Machine-learning estimates for possibly hypothetical materials (not calculations)

ML arsenene on a Pt(100) electrode by ML-r²SCAN+rVV10 → work per unit area to rigidly separate the interface 2.29 J m-2
ML PtTe₂ on a Pd(100) electrode by ML-r²SCAN+rVV10 → work per unit area to rigidly separate the interface 2.06 J m-2
monolayer GaS on Al(100) by ML-r²SCAN+rVV10 → work per unit area to rigidly separate the interface 0.27 J m-2
ML α-In₂Se₃ (octahedral In down) on an As(011̄2) electrode by ML-r²SCAN+rVV10 → work per unit area to rigidly separate the interface 0.35 J m-2
ML antimonene on a Zn(0001) electrode by ML-r²SCAN+rVV10 → work per unit area to rigidly separate the interface 0.47 J m-2
ML WSe₂ on a RhTe₂ electrode by ML-r²SCAN+rVV10 → work per unit area to rigidly separate the interface 0.32 J m-2
ML GaSe on a Rh(110) electrode by ML-r²SCAN+rVV10 → work per unit area to rigidly separate the interface 1.29 J m-2
ML GeSe on a TiC(100) electrode by ML-r²SCAN+rVV10 → work per unit area to rigidly separate the interface 0.90 J m-2
ML Sb₂Te₃ on a Zn(0001) electrode by ML-r²SCAN+rVV10 → work per unit area to rigidly separate the interface 0.49 J m-2
ML arsenene on a NbC(100) electrode by ML-r²SCAN+rVV10 → work per unit area to rigidly separate the interface 0.82 J m-2
ML GaSe on a Pd(100) electrode by ML-r²SCAN+rVV10 → work per unit area to rigidly separate the interface 1.25 J m-2
monolayer MoTe2 on WSi2(110) by ML-r²SCAN+rVV10 → work per unit area to rigidly separate the interface 0.99 J m-2
monolayer MoSSe (Se side down) on As(01-12) by ML-r²SCAN+rVV10 → work per unit area to rigidly separate the interface 0.38 J m-2
monolayer SnSe2 on NiTe2 by ML-r²SCAN+rVV10 → work per unit area to rigidly separate the interface 0.32 J m-2
ML ZrS₃ on a TiTe₂ electrode by ML-r²SCAN+rVV10 → work per unit area to rigidly separate the interface 0.28 J m-2
ML Sb₂Te₃ on a ZrN(100) electrode by ML-r²SCAN+rVV10 → work per unit area to rigidly separate the interface 1.27 J m-2
ML WS₂ on a Mg(0001) electrode by ML-r²SCAN+rVV10 → work per unit area to rigidly separate the interface 0.46 J m-2
ML PtS₂ on an Ir(111) electrode by ML-r²SCAN+rVV10 → work per unit area to rigidly separate the interface 1.78 J m-2
monolayer ZrS2 on RhTe2 by ML-r²SCAN+rVV10 → work per unit area to rigidly separate the interface 0.28 J m-2
ML ZrSe₃ on an Ir(110) electrode by ML-r²SCAN+rVV10 → work per unit area to rigidly separate the interface 2.65 J m-2
ML Sb₂Te₃ on a CoSi₂(111) electrode by ML-r²SCAN+rVV10 → work per unit area to rigidly separate the interface 0.66 J m-2
ML MoSSe (Se side down) on a Td-MoTe₂ electrode by ML-r²SCAN+rVV10 → work per unit area to rigidly separate the interface 0.27 J m-2
monolayer WSe2 on Sc(0001) by ML-r²SCAN+rVV10 → work per unit area to rigidly separate the interface 1.82 J m-2
ML GaTe on a Pb(110) electrode by ML-r²SCAN+rVV10 → work per unit area to rigidly separate the interface 0.32 J m-2
monolayer WSSe (Se side down) on Cu3Au(111) by ML-r²SCAN+rVV10 → work per unit area to rigidly separate the interface 0.65 J m-2
ML MoTe₂ on a Sc(101̄0) electrode by ML-r²SCAN+rVV10 → work per unit area to rigidly separate the interface 1.84 J m-2
ML InSe on a Zr(0001) electrode by ML-r²SCAN+rVV10 → work per unit area to rigidly separate the interface 4.92 J m-2
monolayer SnS2 on Co(0001) by ML-r²SCAN+rVV10 → work per unit area to rigidly separate the interface 3.56 J m-2
ML Sb₂Te₃ on a TiN(100) electrode by ML-r²SCAN+rVV10 → work per unit area to rigidly separate the interface 0.70 J m-2
monolayer InSe on Cd(0001) by ML-r²SCAN+rVV10 → work per unit area to rigidly separate the interface 0.37 J m-2
monolayer SnS on Rh(111) by ML-r²SCAN+rVV10 → work per unit area to rigidly separate the interface 2.05 J m-2